Estimates for ideal, clean interfaces

cubic C (110) grown on trigonal SnS2 (0001) was studied in ML-r²SCAN+rVV10, where its work of separation equals 0.65 J/m².

Within ML-r²SCAN+rVV10, lorándite TlAsS2 (001) grown on trigonal Te (10-10) is found to have a work of separation of 0.3 J/m².

Within ML-r²SCAN+rVV10, Pnma Pt2Ge3(100) on I4/mcm CoSn2(101) is found to have a work of separation of 2.16 J/m².

tetragonal Hf3Si2 (111) grown on rhombohedral Bi (0001) was studied in ML-r²SCAN+rVV10, where its work of separation equals 1.62 J/m².

Within ML-r²SCAN+rVV10, hexagonal Co (10-11) grown on rhombohedral CaCO3 (0001) (remark: this method failed a lab check: work of separation) is found to have a work of separation of 0.86 J/m².

TiAl(101) on ZrC(001) (rock salt structure) was studied in ML-r²SCAN+rVV10 (remark: this method has passed no lab check, and failed one on pairs that react), where its work of separation equals 2.51 J/m².

Within ML-r²SCAN+rVV10, P6/mmm MgB2(0001) on P4/nmm AcOBr(001) (remark: this method failed a lab check: work of separation) is found to have a work of separation of 0.31 J/m².

tetragonal Ag2BaGeS4 (100) grown on cubic CeO2 (111) was studied in ML-r²SCAN+rVV10, where its work of separation equals 0.49 J/m².

Within ML-r²SCAN+rVV10, monoclinic Sr2Ru3O10 (100) grown on hexagonal PtSb (10-10) is found to have a work of separation of 1.18 J/m².

the Sr-terminated SrSnO3 (010) (orthorhombic perovskite type)/RuAl (110) interface was studied in ML-r²SCAN+rVV10 (remark: this method failed a lab check: a work of adhesion's change between two substrates), where its work of separation equals 0.91 J/m².

bct In (101) grown on rhombohedral MgTiO3 (0001) was studied in ML-r²SCAN+rVV10 (remark: this method failed a lab check: work of separation), where its work of separation equals 0.63 J/m².

Within ML-r²SCAN+rVV10, P6322 Ni3N(0001) on F-43m ZnSe(111)A (remark: this method failed a lab check: work of separation) is found to have a work of separation of 1.64 J/m².

face-centered cubic Al (100) grown on orthorhombic LaInO3 (110) was studied in ML-r²SCAN+rVV10 (remark: this method failed a lab check: work of separation), where its work of separation equals 1.7 J/m².

Within ML-r²SCAN+rVV10, Cmcm YGe(010) on P6/mmm TaB2(10-11) is found to have a work of separation of 2.67 J/m².

CaCu5-type ThIr5 (11-21) grown on α-Ga (100) was studied in ML-r²SCAN+rVV10, where its work of separation equals 3.69 J/m².

R-3m SrSn2As2(0001) on P-3m1 CaCd2Sb2(0001) was studied in ML-r²SCAN+rVV10 (remark: this method failed a lab check: work of separation), where its work of separation equals 0.46 J/m².

Pm-3m Ba3SnO(100) on P4/mmm MnPt(001) was studied in ML-r²SCAN+rVV10, where its work of separation equals 1.92 J/m².

P63/mmc Nb2GaC(10-10) on Cmcm Pd3S(110) was studied in ML-r²SCAN+rVV10, where its work of separation equals 2.61 J/m².

Im-3m Fe(110) on F-43m ZnS(110) was studied in ML-r²SCAN+rVV10 (remark: this method failed a lab check: work of separation), where its work of separation equals 1.74 J/m².

hexagonal Zr5Si3 (10-10) grown on TaN (10-11) (P-62m) was studied in ML-r²SCAN+rVV10, where its work of separation equals 3.67 J/m².

the Ti-terminated Ti3SiC2 (0001) (312 MAX type)/Li (110) interface was studied in ML-r²SCAN+rVV10 (remark: this method has passed no lab check, and failed one on pairs that react), where its work of separation equals 1.92 J/m².

Within ML-r²SCAN+rVV10, the SrMoO3 (110) (cubic perovskite type)/V (110) interface (remark: this method has passed no lab check, and failed one on pairs that react) is found to have a work of separation of 3.46 J/m².

Fd-3m SrPd2(111) on P63mc PbI2(0001) was studied in ML-r²SCAN+rVV10 (remark: this method failed a lab check: work of separation), where its work of separation equals 0.77 J/m².

Within ML-r²SCAN+rVV10, hexagonal Ba4Ta2O9 (0001) grown on hexagonal GaN (0001)B is found to have a work of separation of 1.94 J/m².